These calculated values have been blurred a little, so none is exact.

Density functional theory with approximate r2SCAN+rVV10 with HSE06 band edges puts the valence band offset ΔE_v (positive if lower in the top layer) for a vertical lanthanum oxybromide/molybdenum disulfide heterostructure of monolayers (remark: this method failed a lab check: barrier for holes) at about 1.42 eV.
For a vertical bismuth oxychloride/tungsten diselenide heterostructure of monolayers (remark: this method failed a lab check: barrier for holes), the valence band offset ΔE_v (positive if lower in the top layer) at the approximate r2SCAN+rVV10 with HSE06 band edges level of theory is about 2.9 eV.
For the E(d = 3.61 Å) − E(nearest pair) for q = +1 (lowest found) of the complex formed by a B atom occupying a Si lattice site and a S atom occupying a C lattice site in 4H-SiC (P6_3mc, No. 186), approximate r2SCAN meta-GGA yields 1.43 eV.
With approximate HSE06 hybrid DFT, the pair binding energy (neutral defects, energy released on pairing) for the complex formed by a C atom occupying a Si lattice site and a Ga atom occupying a Si lattice site in zinc-blende SiGe (ordered arrangement of the alloy atoms) (remark: C_Si–Ga_Si(-1) can rearrange into a lower defect; C_Si(0) can rearrange into a lower defect) is about 0.26 eV.
In this work, the valence band offset ΔE_v (positive if lower in the substrate) for the cubic Cu3VS4(100)/cubic manganese selenide (100) heterojunction at the approximate r2SCAN+rVV10 with HSE06 band edges level is -0.80 eV.
As for vacancy-assisted diffusion of substitutional Ti on Be sites in BeO (P6_3mc, No. 186, wurtzite, neutral), the migration barrier ΔE_m in all three dimensions (upper limit) with approximate r2SCAN meta-GGA comes out at about 2.78 eV.
The approximate HSE06 hybrid DFT pair binding energy (neutral defects, energy released on pairing) for the complex formed by a N atom occupying a C lattice site and a P atom occupying a Si lattice site in 4H-SiC (P6_3mc, No. 186) is 1.7 eV.
